Machine-learning estimates, not calculations

| formula | space group | system | theory | remark | result |
|---|---|---|---|---|---|
| β-Ga2O3 | - | nearest-neighbor pair of Si on the Ga site and a Fe atom occupying a Ga site | ML-predicted HSE06 | shallow levels aren't counted | ε(+1/0) referenced to the valence band edge 3.34 eV |
| bixbyite In2O3 | Ia-3 | Ca on In's site next to Si on In's site | estimated HSE06 | - | binding energy with pair and constituents neutral 2.66 eV |
| HfZrO4 | Pc | Mn_Zr substitution paired with Na in place of one Zr atom, an ordered alloy | ML-predicted HSE06 | - | reaction energy gain for Mn_Zr(+1) + Na_Zr(+1) → Mn_Zr–Na_Zr(+2) 0.59 eV |
| tetragonal ZrO2 | - | Re_Zr with a neighbouring V_Zr, q = -1 | surrogate HSE06 | - | migration enthalpy 3.52 eV |
| zinc-blende GaAs | F-43m | nearest-neighbour pair of one C atom in place of a host Ga atom and Ni substituting for Ga | estimated HSE06 | - | binding energy (positive if they attract) (Fermi level at the conduction band's bottom) 0.24 eV |
| polar orthorhombic HfO2 | - | magnesium at a hafnium site paired with substitutional niobium on the hafnium sublattice | estimated HSE06 | - | energy lowering upon pairing, Mg_Hf(+1) + Nb_Hf(+1) → Mg_Hf–Nb_Hf(+2) 0.29 eV |
| zinc-blende GaSb | - | Fe on Ga's site next to Si on Sb's site | ML-HSE06 | - | defect-pair binding energy for Fe_Ga(-1) + Si_Sb(-1) + h⁺ → Fe_Ga–Si_Sb(-1) -0.11 eV |
| β-Si3N4 | - | +2 state of N-site Te with an adjacent N vacancy | ML-estimated r2SCAN | - | migration energy 4.97 eV |
| Si-I | - | extra, interstitial Mn atom beside Sb substituting for Si | ML-HSE06 | - | binding energy associated with Sb_Si(+1) + Mn_i(+1) → Sb_Si–Mn_i(+2) -0.22 eV |
| wurtzite GaN | P63mc | Li occupying one Ga site and W substituting for Ga side by side | surrogate HSE06 | shallow levels aren't counted | transition level above valence band (+2/+1) 0.01 eV |
| 2H-WSe2 | P63/mmc | Zr at a site normally held by W and Ga occupying one W site side by side | surrogate HSE06 | shallow levels aren't counted | transition level above valence band (-1/-2) 0.97 eV |
| rutile GeO2 | - | S_i^0 | estimated r2SCAN | - | energy barrier for diffusion (excluding formation) 0.83 eV |